Task: estimate the ML-r2SCAN+rVV10 result for non-crystalline La$_{58}$C$_{42}$ (2.208 g/cc) (remark: a learned potential made the glass).
Answer: elastic modulus 48.1 GPa

Task: estimate the ML-r2SCAN+rVV10 result for Ca4Be6AlSi [P-6m2].
Answer: ΔE$_f$ -0.06 eV atom⁻¹

Task: estimate the ML-r2SCAN meta-GGA result for S-doped Ni at 750 K.
Answer: grain-boundary segregation free energy ΔG$_{seg}$ -1.21 eV

Task: estimate the ML-r2SCAN meta-GGA result for a (11$\bar{2}$3) slab of Ti$_3$IrC (titanium iridium carbide) [R$\bar{3}$c].
Answer: E$_{vac}$ − E$_F$ 3.94 eV

Task: estimate the ML-r2SCAN meta-GGA result for Sr5Sb3 [P4/nmm].
Answer: electron-phonon resistivity at 300 K 110 μΩ-cm

Task: estimate the ML-r2SCAN meta-GGA result for a (100) slab of Na$_3$GaS$_3$ (sodium gallium sulfide) [P2$_1$/c].
Answer: ionization energy 4.98 eV

Task: estimate the ML-HSE06 hybrid DFT result for Li3Ca2CoO8 [P63cm].
Answer: electronic part of the relative permittivity (ε$_{el}$) 4.35

Task: estimate the ML-r2SCAN meta-GGA result for Ba$_2$Al$_{14}$Ga$_{12}$Pt$_7$Rh$_2$ [Amm2].
Answer: estimated E$_g$ 0.00 eV

Q: What does ML-HSE06 hybrid DFT give for the point defect Mn$_{\mathrm{Ga}}$ in AgCuInGaTe$_4$ [I$\bar{4}$] (remark: further charges may be stable)?
A: The charge-state transition level (0/1-) referenced to the VBM is 0.04 eV.

Task: estimate the ML-r2SCAN meta-GGA result for Zn$_3$Y on an a-Al$_2$O$_3$ substrate (remark: a learned potential made the glass).
Answer: unrelaxed work of adhesion 2.03 J m⁻²

Q: What does an ML model of the study of a defect (r2SCAN+rVV10, against HSE06's band edges, with one trapped carrier's self-interaction removed) give for the point defect In$_{\mathrm{Al}}$ in AgAlSeS [Pna2$_1$] (remark: further charges may be stable)?
A: The defect formation energy at mid-gap under the most favorable growth conditions is 0.14 eV.

Task: estimate the ML-r2SCAN+U result for Ra$_3$CoTa$_2$O$_9$ (radium cobalt tantalum oxide) [P$\bar{3}$m1].
Answer: effective mass of electrons 1.62 m₀

Q: What does ML-r2SCAN meta-GGA give for Si (110) contacted by Ti$_3$Ga, with Ga segregation?
A: The interfacial energy σ is 0.09 J m⁻².

Task: estimate the ML-r2SCAN meta-GGA result for CeTi4Ga2Si3 [Immm].
Answer: ħω_p 2.37 eV

Q: What does ML-r2SCAN+rVV10 give for YSc$_7$Mn$_4$S$_4$ (yttrium scandium manganese sulfide) [P2$_1$]?
A: The ΔE$_f$ is -1.07 eV atom⁻¹.

Q: What does ML-r2SCAN meta-GGA give for PdSn on F-terminated diamond(110)?
A: The interfacial energy σ is -3.80 J m⁻².